Crystal; Symmetry; System; Method; Result
Se3Mo3Ag; P21/m; -; ML-r²SCAN; hyperbolic spectral bandwidth Δ(ħω) 0.231 eV
As₄La₃Li₄; Immm; -; ML-r2SCAN+rVV10; interband part of Im ε(ω) at a photon energy of 0.5 eV 4.6
KLa₂O₆Sb; Cc; at 300 kelvin; ML-r²SCAN; median speed of heat-carrying phonons 2.66 km/s
Mg₂N₄WZn; I4̄2m; -; ML-r²SCAN; maximum clamped-film piezoelectric constant e31,f 0.44 C/m²
Sc6Si5; Ibam; -; ML-r²SCAN; ρλ along the worst axis 52 ×10⁻¹⁶ Ω m²
Ag3CuCl4; I-42m; -; ML-r2SCAN+rVV10 shifted to the HSE06 gap; no(589 nm) 2.10
Be6Sn2Al; Fm-3m; -; ML-r²SCAN; ε′(633 nm) -14.7
CeF₅Li; C2/c; -; ML-r2SCAN + spin-orbit coupling; conduction-band spin-splitting constant α 0.0000 eV Å